Fm-3m GeTe(100) on F-43m SiC(110); ML-r2SCAN+rVV10 with HSE06 band edges; hole barrier from the film into the substrate 1.82 eV
GaAs (110) [F-43m]/ZnPtF6 (01-12) [R-3] heterostructure, coincidence cell 2; ML-r2SCAN+rVV10 with HSE06 band edges; hole barrier from the film into the substrate 3.21 eV
MgSc2S4 (110) [Fd-3m]/GaN (100) [F-43m] heterostructure; ML-r2SCAN+rVV10 with HSE06 band edges; hole barrier from the film into the substrate 0.23 eV
Ba2ZnO3 (001) [C2/c]/NaCl (110) [Fm-3m] heterostructure, coincidence cell 4; ML-r2SCAN+rVV10 with HSE06 band edges; hole barrier from the film into the substrate 1.71 eV
ZnSe (100) [F-43m]/MgO (100) [Fm-3m] heterostructure, coincidence cell 2; ML-r2SCAN+rVV10 with HSE06 band edges; hole barrier from the film into the substrate 1.92 eV
SnO (001) [P4/nmm]/CdGeAs2 (100) [I-42d] heterostructure; ML-r2SCAN+rVV10 with HSE06 band edges; hole barrier from the film into the substrate 0.09 eV
Cu3PSe4 (110) [Pmn2_1]/FeF2 (100) [P4_2/mnm] heterostructure; ML-r2SCAN+rVV10 with HSE06 band edges; hole barrier from the film into the substrate 1.00 eV
GaP (110) [F-43m]/CaGe2O5 (10-1) [P-1] heterostructure; ML-r2SCAN+rVV10 with HSE06 band edges; hole barrier from the film into the substrate 2.58 eV
Fm-3m LiBr(100) on Fm-3m RbI(100); ML-r2SCAN+rVV10 with HSE06 band edges; hole barrier from the film into the substrate -0.69 eV
CaGe2O5 (100) [P-1]/YNiSb (110) [F-43m] heterostructure, coincidence cell 2; ML-r2SCAN+rVV10 with HSE06 band edges; hole barrier from the film into the substrate -3.88 eV
RuSb2 (110) [Pnnm]/Rb2CaH4 (001) [I4/mmm] heterostructure, coincidence cell 2; ML-r2SCAN+rVV10 with HSE06 band edges; hole barrier from the film into the substrate 1.10 eV
CuRhO2 (10-14) [R-3m]/Ge (100) [Fd-3m] heterostructure; ML-r2SCAN+rVV10 with HSE06 band edges; hole barrier from the film into the substrate -1.07 eV
LiZnP (110) [F-43m]/AgAlO2 (10-10) [P6_3/mmc] heterostructure; ML-r2SCAN+rVV10 with HSE06 band edges; hole barrier from the film into the substrate 2.03 eV
Sb2S3 (100) [Pnma]/BaTiO3 (11-20) [R3m] heterostructure; ML-r2SCAN+rVV10 with HSE06 band edges; hole barrier from the film into the substrate 1.64 eV
R-3 BaSnF6(10-10) on Pm-3m CsAu(100); ML-r2SCAN+rVV10 with HSE06 band edges; hole barrier from the film into the substrate -6.29 eV
InGaP2 (001) [P-4m2] [zincblende (100)]/CaHCl (001) [P4/nmm] heterostructure; ML-r2SCAN+rVV10 with HSE06 band edges; hole barrier from the film into the substrate 2.54 eV